Estimates, from a fitted model

# ML-estimated C11 [gigapascals]; ML-estimated polycrystalline bulk modulus [GPa]; ML-estimated thermal conductivity k [W/(cm K)]
CaIn₆Mn₇O₂₄ = 350, 220, 0.036
YVW = 160, 110, 0.11
SCl₆ = 11, 7.7, 0.012
SrMoF₆ = 52, 27, 0.019
C3N = 180, 40, 0.36
CeCuO₃ = 220, 130, 0.040
R3̄c Ca₀.₀₀₉₅Ba₀.₀₀₀₅Mn₀.₉₈Mg₀.₀₁CO₃ = 220, 110, 0.039
SrIBr = 44, 25, 0.0074
ordered Cs₀.₅Rb₀.₅Br = 33, 14, 0.009
Ni₀.₉Rh₀.₁ = 280, 190, 0.9
Li₂Si₄O₉ = 150, 90, 0.045
ZrV = 130, 110, 0.15
CaIF = 66, 24, 0.023
Cu₀.₉Ni₁.₁ = 250, 160, 1.2
SrLu₂ZrSi₂O₁₀ = 210, 130, 0.018
Al0.2Sc0.8O1.01 = 290, 160, 0.12
InAg = 90, 68, 0.68
Al₀.₂Zn₀.₈ = 130, 78, 0.68
AlGe₃ = 100, 68, 0.27
ReVNb = 370, 260, 0.47
Nb₀.₄Mo₀.₆ = 390, 230, 1.2
Mg₂Fe₁₁ = 180, 120, 0.27
FeClF = 90, 44, 0.028